Learned estimates of DFT results for possibly hypothetical materials (not calculations).

[ML-r2SCAN+rVV10 with HSE06 band edges] cubic Pt(111)/orthorhombic Ag₂BaSnSe₄(001) stack (remark: this method failed a lab check): E_c − E_F at the interface = 0.91 eV
[ML-r2SCAN+rVV10 with HSE06 band edges] monoclinic Pd₅B₂(111̄)/rhombohedral RbLuS₂(101̄4) stack (remark: this method failed a lab check): E_c − E_F at the interface = 1.30 eV
[ML-r2SCAN+rVV10 with HSE06 band edges] tetragonal Sn(100)/tetragonal Cu₂ZnGeSe₄(001) stack (remark: this method failed a lab check): E_c − E_F at the interface = 0.13 eV
[ML-r2SCAN+rVV10 with HSE06 band edges] rhombohedral Ni₃S₂(011̄2)/orthorhombic Ba₃P₄(110) stack (remark: this method failed a lab check): E_c − E_F at the interface = 0.59 eV
[ML-r2SCAN+rVV10 with HSE06 band edges] monoclinic NbAs₂(201̄)/monoclinic Bi₂In₄S₉(001) stack (remark: this method failed a lab check): E_c − E_F at the interface = 0.72 eV
[ML-r2SCAN+rVV10 with HSE06 band edges] Im-3m Mo(100) on F-43m SiC(100) (remark: this method failed a lab check): E_c − E_F at the interface = 0.47 eV
[ML-r2SCAN+rVV10 with HSE06 band edges] cubic Al(111)/orthorhombic LaBO₃(101) stack, fit 3 (remark: this method failed a lab check): E_c − E_F at the interface = 2.39 eV
[ML-r2SCAN+rVV10 with HSE06 band edges] orthorhombic HfGe₂(010)/orthorhombic KAuO₂(011) stack (remark: this method failed a lab check): E_c − E_F at the interface = 0.91 eV
[ML-r2SCAN+rVV10 with HSE06 band edges] hexagonal Zr(0001)/hexagonal BaAgP(112̄0) stack, fit 3 (remark: this method failed a lab check): E_c − E_F at the interface = 0.20 eV
[ML-r2SCAN+rVV10 with HSE06 band edges] hexagonal Zn(0001)/trigonal GeO₂(101̄0) stack, fit 3 (remark: this method failed a lab check): E_c − E_F at the interface = 1.69 eV
[ML-r2SCAN+rVV10 with HSE06 band edges] cubic ScAl₃(111)/tetragonal GeO₂(100) stack, fit 2 (remark: this method failed a lab check): E_c − E_F at the interface = -0.14 eV
[ML-r2SCAN+rVV10 with HSE06 band edges] Fm-3m NbN(100) on Pnma SrHfO3(010) (remark: this method failed a lab check): E_c − E_F at the interface = 1.33 eV
[ML-r2SCAN+rVV10 with HSE06 band edges] cubic TiC(100)/orthorhombic CsO(011) stack (remark: this method failed a lab check): E_c − E_F at the interface = 2.48 eV
[ML-r2SCAN+rVV10 with HSE06 band edges] tetragonal YSi₂(103)/hexagonal AlN(112̄0) stack (remark: this method failed a lab check): E_c − E_F at the interface = 2.35 eV
[ML-r2SCAN+rVV10 with HSE06 band edges] R-3m PtTe(0001) on Pm-3m BaSnO3(100) (remark: this method failed a lab check): E_c − E_F at the interface = 0.82 eV
[ML-r2SCAN+rVV10 with HSE06 band edges] hexagonal NbN(101̄0)/orthorhombic ZnO₂H₂(101) stack (remark: this method failed a lab check): E_c − E_F at the interface = 1.86 eV